Ni8Co3Fe2Ga2Sc8 (#10) by ML-r²SCAN, quasi-harmonic to first order => r2SCAN-calculated average linear thermal expansivity at T = 300 K 11.4 ×10⁻⁶ K⁻¹